ML-r²SCAN, without spin-orbit coupling, over all directions gives samarium aluminate in R-3c, rhombohedral an electron effective mass m* of 0.85 m₀.

ML-r²SCAN gives SrHf15TcGe4O41 in P-1, triclinic an electron effective mass m* of 18.7 m₀.